Estimated by a model fitted to DFT

monoclinic O2Zr, Sb_{Zr}–In_{Zr} center / ML-estimated HSE06 / pair binding energy (neutral pair from neutral constituents, positive means attraction): 3.58 eV
C in Fd-3m, F_{i}–Ge_{C} center / surrogate HSE06 / pair binding energy (neutral pair from neutral constituents, positive means attraction): 0.41 eV
Ge, pair made of interstitial vanadium and a substitutional Si dopant / estimated HSE06 / pair binding energy ((Si_{Ge}–vanadium_{i})•• from Si_{Ge}× + vanadium_{i}••, positive means attraction): 0.04 eV
diamond cubic Si in Fd-3m, interstitial Li next to interstitial Si / ML-estimated HSE06 / pair binding energy (Fermi energy at mid-gap, positive means attraction): 0.48 eV
4H-SiC in P63mc, Ga on Si's site next to interstitial Si / surrogate HSE06 / pair binding energy (Fermi energy at the conduction band edge, positive means attraction): 0.04 eV
zinc-blende SiGe in F-43m, Be on Ge's site next to Pt on Ge's site, an ordered alloy / ML-estimated HSE06 / pair binding energy ((Be_{Ge}–Pt_{Ge})′′ from Be_{Ge}′′ + Pt_{Ge}×, positive means attraction): 0.2 eV
monoclinic HfO2 in P21/c, Al on Hf's site next to interstitial Cu / surrogate HSE06 / pair binding energy ((Al_{Hf}–Cu_{i})′′ from Al_{Hf}′ + Cu_{i}′, positive means attraction): 0.47 eV
GaN, Co_{i}–C_{Ga} center / ML-HSE06 / pair binding energy ((C_{Ga}–Co_{i})• from C_{Ga}• + Co_{i}• + e⁻, positive means attraction): 1.24 eV
alpha-quartz O2Si, Ga_{O}–As_{O} center / ML-estimated HSE06 / pair binding energy (neutral pair from neutral constituents, positive means attraction): 3.25 eV
c-In2O3, Co_{i}–Ca_{In} center / estimated HSE06 / pair binding energy (neutral pair from neutral constituents, positive means attraction): 2.68 eV
GaInO4Zn in P2/m, H_{i}–Sc_{Zn} center, ordered alloy / surrogate HSE06 / pair binding energy ((Sc_{Zn}–H_{i})•• from Sc_{Zn}• + H_{i}•, positive means attraction): -0.22 eV
hafnon (HfO4Si), S_{O}–Cd_{Si} center / ML-estimated HSE06 / pair binding energy (Fermi energy at the valence band edge, positive means attraction): 4.15 eV
rutile O2Sn, v_{O}–Mg_{Sn} center / ML-estimated HSE06 / pair binding energy (neutral pair from neutral constituents, positive means attraction): 5.06 eV
ordered Hf0.5Zr0.5O2 in Pc, Be_{i}–La_{Hf} center, ordered alloy / ML-HSE06 / pair binding energy ((La_{Hf}–Be_{i})′′′ from La_{Hf}′ + Be_{i}′′, positive means attraction): 0.3 eV
AlN, Mg_{Al}–Fe_{Al} center / ML-HSE06 / pair binding energy (Fermi energy at the valence band edge, positive means attraction): 0.25 eV
monoclinic Ga2O3, v_{O}–Na_{Ga} center / surrogate HSE06 / pair binding energy ((Na_{Ga}–v_{O})′′ from Na_{Ga}′′ + v_{O}×, positive means attraction): 0.73 eV